ML estimates for known or invented materials:

Crystal	Symmetry	Method	Universal elastic anisotropy index
CrNi6Al	P4/mmm	ML-r²SCAN	1.1
Ir1 Rh1 Si4 Ta4 Th1	R$\bar{3}$m, No. 166	ML-r²SCAN	0.22
Bi3 O2 Sr6	I4/mmm, No. 139	ML-r²SCAN+rVV10	1.6
Co1 Cu1 O4 Pb1	Imma, No. 74	ML-r²SCAN+U	0.4